| compound | symmetry | method | 700–1350 nm absorption cross section per volume of a sphere in water in the small-particle limit [μm²/μm³] |
|---|---|---|---|
| Nb3Ta4Sc | P4/mmm, #123 | ML-DFT-r2SCAN | 3.5 |